Predictions of a model fitted to DFT for materials that may not exist (not simulated directly):

S50Ge24Si15Te11 glass by ML-r2SCAN+D3 (remark: a learned potential made the glass) -> energy of formation -0.35 eV atom⁻¹
S55As37Si8 glass by ML-r2SCAN+D3 (remark: a learned potential made the glass) -> energy of formation -0.19 eV atom⁻¹